Surrogate-model predictions

1. I4/mcm CoSn2(110) on Fm-3m Au(110): ML-r2SCAN+rVV10 ideal work of separation 2.11 J/m2
2. palladium ditelluride (0001) (P-3m1) grown on molybdenum diselenide (0001) (P6<sub>3</sub>/mmc): ML-r2SCAN+rVV10 (remark: this method failed a lab check: work of separation) ideal work of separation 0.33 J/m2
3. P43212 Y2Ge2O7(001) on R-3m SrZrN2(10-14): ML-r2SCAN+rVV10 ideal work of separation 1.27 J/m2
4. CoPt(001) (P4/mmm) grown on sodium arsenide (0001) (P6<sub>3</sub>/mmc): ML-r2SCAN+rVV10 (remark: this method failed a lab check: work of separation) ideal work of separation 1.93 J/m2
5. vanadium(100) (Im-3m) grown on nickel diantimonide (101) (Pnnm): ML-r2SCAN+rVV10 ideal work of separation 2.8 J/m2
6. La(001) on GeO2(110) (rutile structure): ML-r2SCAN+rVV10 (remark: this method failed a lab check: a work of adhesion's change between two substrates) ideal work of separation 2.62 J/m2
7. HoRh(111) (Pm-3m) grown on trititanium aluminide (0001) (P6<sub>3</sub>/mmc): ML-r2SCAN+rVV10 ideal work of separation 3.91 J/m2
8. gold(100) (Fm-3m) grown on RbTbSe<sub>2</sub>(0001) (R-3m): ML-r2SCAN+rVV10 (remark: this method failed a lab check: work of separation) ideal work of separation 0.47 J/m2